Surrogate-model predictions for real and hypothetical materials (not simulated directly):

Crystal, Symmetry, Theory, Remark, Result
Co2Ge3Lu3, "Cmcm, No. 63", ML-DFT (r2SCAN), -, heat of formation -0.71 eV per atom
single-layer WSe2 covered by amorphous Lu0.8Sc0.2O1.5, -, ML-r²SCAN with hybrid band edges, a learned potential made the glass; this method failed a lab check, conduction-band offset ΔEc (barrier for electrons) 2.45 eV